{"compound": "Ba₃Zn₂As₄", "space_group": "C2/m, #12", "method": "ML-r2SCAN+rVV10", "remark": "without LO-TO splitting", "ω_max(Γ) [1/cm]": 239}
{"compound": "Cu₆SbVS₈", "space_group": "P4̄m2, #115", "method": "ML-r2SCAN", "remark": "without LO-TO splitting", "ω_max(Γ) [1/cm]": 427}
{"compound": "NaGaSe2", "space_group": "I-42d", "system": "Se on Ga's site", "method": "ML-r2SCAN with HSE06 band edges", "remark": "further charges may be stable", "charge-state transition level (0/1-) referenced to the VBM [eV]": 1.3}
{"compound": "Zr₃Sc₃Fe₄Si₆", "space_group": "I422, #97", "system": "V_Fe⁰, iron-rich environment", "method": "ML-r2SCAN", "formation energy E_f [eV]": 1.2}
{"compound": "FeAlHfO₅", "space_group": "C2/m, #12", "system": "V_O⁰, oxygen-rich environment", "method": "ML-r2SCAN+U", "formation energy E_f [eV]": 4.6}
{"compound": "In₀.₃₇₅Al₀.₄₃₇₅Ga₀.₁₈₇₅As₀.₃₁₂₅Sb₀.₆₈₇₅/In₀.₈₁₂₅Al₀.₁₈₇₅As₀.₉₃₇₅Sb₀.₀₆₂₅ heterostructure on GaAs₀.₈₇₅Sb₀.₁₂₅(110)", "method": "ML-HSE06 with spin–orbit coupling", "remark": "this method failed a lab check", "valence-band edge of the first layer above that of the second layer [eV]": 0.5}
{"compound": "RbGaTeS", "space_group": "R3̄m, #166", "system": "temperature: 300", "method": "ML-r2SCAN+rVV10", "average lattice thermal conductivity κL at room temperature without isotope scattering (Boltzmann transport equation, r2SCAN) [W/(m K)]": 1.2}
{"compound": "CaTi₂ZnGaSi₄", "space_group": "Amm2, #38", "method": "ML-r2SCAN", "plasma frequency [eV]": 3.0}
{"compound": "BeCu/GaP (100) Schottky contact", "method": "ML-r2SCAN", "specific interfacial energy [J m-2]": 1.2}
{"compound": "YbH₂Br₂Cl₂", "space_group": "I4/mmm, #139", "method": "ML-HSE06", "high-frequency dielectric constant ε∞": 3.0}
{"compound": "B₃Te₂Mo₃S₁₀", "space_group": "C2/c, #15", "method": "ML-r2SCAN, averaged at 300 K, over all directions", "average hole effective mass [m_e]": 2.3}
{"compound": "NiSi2 on 6H-SiC(0001)", "method": "ML-r2SCAN", "specific interfacial energy [J m-2]": 1.6}